La₃CoRu₂ in P4/mmm, No. 123 by ML-r2SCAN meta-GGA => formation energy -0.04 eV atom⁻¹
SrNi₉ in P3̄, No. 147, (011̄1) surface plane by ML-r2SCAN meta-GGA => workfunction 3.64 eV
Ho₂Ag₂SnGe in P312, No. 149 by ML-r2SCAN meta-GGA => rigidity modulus 42.5 GPa
a-B₂O₃-SiO₂-Al₂O₃ (molar ratio 34.8:48.5:16.7) by ML-r2SCAN+rVV10 (remark: a learned potential made the glass) => density 2.13 g/cm^3